| Crystal | Space group | Theory | Daylight transmission at 10 nm thickness [%] |
|---|---|---|---|
| PtErB4 | I4/mmm | ML-r2SCAN meta-GGA | 31.6 |
| Sn3ZnBa4O12 | Im-3m | ML-r2SCAN meta-GGA | 95 |
| Ru2WMg | P2/m | ML-r2SCAN meta-GGA | 11.7 |
| Al8ScLa2Sr | P3m1 | ML-r2SCAN meta-GGA | 17.2 |